Properties predicted by machine learning for possibly hypothetical materials (not calculations):

We ran ML-DD-RSH-CAM on interstitial H in ScTaO4 [Pnc2] (remark: further charges may be stable) and found that its ε(0/1+) − Ev is 5.42 eV.

We ran ML-r²SCAN on the a-SiO₂/a-HfO₂ interface with Al–Lu oxide interlayer (cation ratio 50:50, total cation dose 3.6×10¹⁴ cm⁻²) (remark: a learned potential made the glass; this method failed a lab check; the HfO2 is largely crystalline) and found that its threshold voltage shift ΔVth is -0.091 V.

When CuZnV₂O₇ [#5] is calculated with ML-r²SCAN, the mh is 8.5 m_0.

We ran ML-r2SCAN+rVV10 on Si₀.₆₇B₀.₂₃Al₀.₁O₁.₄₀₄N₀.₂₈₈ glass (remark: a learned potential made the glass) and found that its formation energy is -2.51 eV/atom.